Formula & Symmetry & Functional & Result \\
\hline
C$_{7}$H$_{5}$GdO$_{7}$Po & P$\bar{1}$, triclinic & ML-r2SCAN+rVV10 shifted to the HSE06 gap & constringence 21.0 \\
Y$_{3}$WB$_{7}$ & Cmcm, orthorhombic & ML-DFT-r2SCAN & min. plasma freq. 1.20 eV \\
PtFeO$_{3}$ & R3c, rhombohedral & ML-r2SCAN+U & magnetization M 0.001 μ_B/atom \\
KBrO$_{3}$ & R3m, rhombohedral & ML-DFT-r2SCAN & reflectance R (hν < E$_{g}$) 0.0617 \\
SeIn$_{5}$ & C2/m, monoclinic & ML-DFT-r2SCAN & min. plasma freq. 4.32 eV \\
Al$_{16}$Te$_{15}$SeS$_{3}$O$_{5}$ & Pmmn, orthorhombic & ML-DFT-HSE06 & predicted direct band gap 1.96 eV \\
BaNbIn6Mo & C2/m & ML-DFT-r2SCAN & luminous transmittance of a 10 nm thick film 19.0 % \\
BiLiScSe$_{3}$ & P2$_{1}$/m, monoclinic & ML-r2SCAN+rVV10 & mass per unit volume 5.66 g/cm³ \\